Machine-learning estimates, not calculations

At the estimated r2SCAN+rVV10 level, Pm-3n Mo3Si(100) on Pm-3m MgPd(110) shows a work of separation of 2.8 J/m².

According to estimated r2SCAN+rVV10, Pd$_2$B(010) on top of SrCaSi(101) (remark: this method failed a lab check: work of separation) has a work of separation of 2.4 J/m².

At the estimated r2SCAN+rVV10 level, Fm-3m Cu(100) on R-3m RbSmO2(0001) (remark: this method failed a lab check: work of separation) shows a work of separation of 0.4 J/m².

According to estimated r2SCAN+rVV10, TiC(100) on top of PrOI(001) (remark: this method failed a lab check: work of separation) has a work of separation of 0.3 J/m².

According to estimated r2SCAN+rVV10, a Ni(001) coating on GaN(10$\bar{1}$0) (remark: this method failed its lab check) has a work of separation of 2.8 J/m².

According to estimated r2SCAN+rVV10, Co$_2$MnSn(100) on top of PdHg(101) has a work of separation of 3.1 J/m².

According to estimated r2SCAN+rVV10, TiTe$_2$(0001) on top of TaSe$_3$(001) has a work of separation of 0.3 J/m².

According to estimated r2SCAN+rVV10, P-62m TaN(11-20) on Pnma Rb2ZnCl4(011) (remark: this method failed a lab check: work of separation) has a work of separation of 0.4 J/m².

At the estimated r2SCAN+rVV10 level, FePt(001) on top of BaS$_3$(001) (remark: this method failed a lab check: work of separation) shows a work of separation of 2.9 J/m².

According to estimated r2SCAN+rVV10, CrB$_4$(101) on top of HoS(100) has a work of separation of 2.3 J/m².

According to estimated r2SCAN+rVV10, PaAs(100) on top of ThP(100) has a work of separation of 2.5 J/m².

According to estimated r2SCAN+rVV10, Nb$_3$Ge(111) on top of Sm(0001) has a work of separation of 3 J/m².

At the estimated r2SCAN+rVV10 level, a TiAl(101) coating on RhSi(110) (remark: this method has passed no lab check, and failed one on pairs that react) shows a work of separation of 3.3 J/m².

According to estimated r2SCAN+rVV10, I4/mmm Pa(110) on Pm-3m ErMg(100) has a work of separation of 2.6 J/m².

At the estimated r2SCAN+rVV10 level, AlGaN$_2$(100) [wurtzite (11-20)] on top of ZnGeP$_2$(100) shows a work of separation of 1.7 J/m².

According to estimated r2SCAN+rVV10, Fe$_2$B(101) on top of SrMg$_2$Bi$_2$(0001) (remark: this method failed a lab check: work of separation) has a work of separation of 1.5 J/m².

According to estimated r2SCAN+rVV10, Y$_3$Ge$_4$(001) on top of Pd$_4$Se(001) has a work of separation of 3.8 J/m².

At the estimated r2SCAN+rVV10 level, PdAs$_2$(110) on top of TiRu(110) shows a work of separation of 3.2 J/m².

At the estimated r2SCAN+rVV10 level, I4/mcm W2B(001) on Fm-3m NaBr(100) (remark: this method failed a lab check: work of separation) shows a work of separation of 0.5 J/m².

At the estimated r2SCAN+rVV10 level, Nb$_2$GaC(0001) on top of CaAg(010) shows a work of separation of 2.3 J/m².

At the estimated r2SCAN+rVV10 level, Pbcn W2C(111) on Fd-3m YNi2(100) shows a work of separation of 4.2 J/m².

According to estimated r2SCAN+rVV10, P-6m2 MoC(10-10) on P63mc MoN(11-20) has a work of separation of 4.1 J/m².

According to estimated r2SCAN+rVV10, Mo$_3$B$_2$(100) on top of K$_2$Te(110) (remark: this method failed a lab check: work of separation) has a work of separation of 1.2 J/m².

At the estimated r2SCAN+rVV10 level, a CoAl(110) coating on Li$_3$PO$_4$(010) (remark: this method failed a lab check: a work of adhesion's change between two substrates) shows a work of separation of 0.5 J/m².

At the estimated r2SCAN+rVV10 level, PtSb(10$\bar{1}$1) on top of VB(010) shows a work of separation of 3.9 J/m².

According to estimated r2SCAN+rVV10, VIr$_3$(110) on top of La$_2$Zr$_2$O$_7$(110) (remark: this method failed a lab check: work of separation) has a work of separation of 1.7 J/m².

At the estimated r2SCAN+rVV10 level, an In(101) coating on BaO(001) (remark: this method failed a lab check: a work of adhesion's change between two substrates) shows a work of separation of 0.7 J/m².

At the estimated r2SCAN+rVV10 level, LiPb(01$\bar{1}$2) on top of SiSe$_2$(010) (remark: this method failed a lab check: work of separation) shows a work of separation of 0.3 J/m².

At the estimated r2SCAN+rVV10 level, rock-salt NbN(100) on top of Ga(100) shows a work of separation of 1.4 J/m².

At the estimated r2SCAN+rVV10 level, a CuPd(110) coating on LiCl(001) (remark: this method failed a lab check: a work of adhesion's change between two substrates) shows a work of separation of 0.6 J/m².

According to estimated r2SCAN+rVV10, Fm-3m Al(111) on R-3 BaSnF6(10-10) (remark: this method failed a lab check: work of separation) has a work of separation of 0.7 J/m².

At the estimated r2SCAN+rVV10 level, Ni$_3$Ge(110) on top of BaTiF$_6$(01$\bar{1}$2) (remark: this method failed a lab check: work of separation) shows a work of separation of 0.8 J/m².